compound	space group	system	functional	remark	result
amorphous aluminum gallium strontium zirconium oxide (Ga/(Al+Ga+Sr+Zr) = 0.22, Sr/(Al+Ga+Sr+Zr) = 0.21, Zr/(Al+Ga+Sr+Zr) = 0.03)	-	-	ML-r2SCAN	a learned potential made the glass	formation energy per atom (ΔE_f) -2.99 eV atom⁻¹
HfPtS4	C2/m	-	ML-r2SCAN and r2SCAN+rVV10	-	ε_s 16.7
In0.25Al0.75As0.6875Sb0.3125/In0.75Al0.25As0.75P0.25 interface on a (001) GaAs substrate	-	-	ML-HSE06+SOC	this method failed a lab check	conduction band offset E_c(second layer) − E_c(first layer) -0.31 eV
Ag2BiCuSe4	I-42m	neutral Ag vacancy, Ag-rich	ML-r2SCAN+rVV10	-	formation enthalpy 0.51 eV
BC2O10Y3 (110) surface	F-43m	-	ML-r2SCAN	-	IP 6.27 eV
Be5I2O12 (0001) surface	P312	-	ML-r2SCAN	-	IP 8.01 eV
Hf7Pd35Te12	Cmmm	-	ML-r2SCAN	-	ΔH_f -0.61 eV atom⁻¹
Mn4Ni7Ge6	Im-3m	-	ML-r2SCAN, quasi-harmonic to first order	-	mean linear thermal expansion coefficient at room temperature from r2SCAN 14.7 10⁻⁶/K
crystalline Ta3Pt on amorphous Al2O3 with 2 O/nm² between them	-	-	ML-r2SCAN	a learned potential made the glass; this method failed a lab check	gate electrode EWF 4.13 eV
Ti3C2Cl2/1L PdS2 contact	-	-	ML-r2SCAN+rVV10	-	work per unit area to rigidly separate the interface 0.25 J/m²
Cd4Cl4Si	C2/m	-	ML-r2SCAN+rVV10	-	average electron effective mass 0.29 m_0
Ir3Ru2	C2/c	-	ML-r2SCAN	-	bare plasma frequency ω_pl 7.79 eV